CaLa<sub>5</sub>N<sub>6</sub> in C2/m, monoclinic; ML-r2SCAN; smallest principal plasma frequency 2.03 eV
SnTeS<sub>4</sub> in P2/m, monoclinic; ML-r²SCAN+rVV10; maximum phonon wavenumber 340 cm-1
BaRe<sub>6</sub>GeSb<sub>3</sub> in P-6m2, hexagonal; ML-r2SCAN; electronic DOS g(E<sub>F</sub>) 0.386 per eV per atom
LiNi3Co3Zn4 in P-6m2; ML-r2SCAN; highest magnetic moment on any atom 1.83 μ_B
Ag<sub>2</sub>GaAsSe<sub>4</sub> in I-4, tetragonal, (103) slab, from the bulk band edges; ML-r²SCAN+rVV10; electron affinity (EA) 4.54 eV
Sr<sub>4</sub>PdO<sub>6</sub> in Cmcm, orthorhombic, at T = 300 K; ML-r2SCAN; C<sub>V</sub> per unit volume 2.33 MJ/(m³ K)
Zr<sub>16</sub>NbSn<sub>16</sub>Sb<sub>5</sub>Pd<sub>18</sub> in I4/mmm, tetragonal; ML-r2SCAN; interband ε<sub>2</sub> at 2 eV 21.3
Ca<sub>8</sub>La<sub>16</sub>Cu<sub>9</sub> in P2<sub>1</sub>/c, monoclinic; ML-r2SCAN; mean acoustic wave velocity 1.80 km/s
YBiSe3 in R3m; ML-r²SCAN+rVV10; Debye temperature from the mean lattice vibrational frequency 233 K
ZrLaSrSn in Pmmm, orthorhombic; ML-r2SCAN; second-order elastic constant C<sub>44</sub> 34.4 GPa
BaAs in P-62m, hexagonal; ML-r²SCAN+rVV10 shifted to the HSE06 gap; refractive index for 589 nm light polarised parallel to the c-axis 3.82
TlPTeO<sub>5</sub> in P-1, triclinic; ML-r2SCAN; energy separation between the two lowest conduction bands 0.27 eV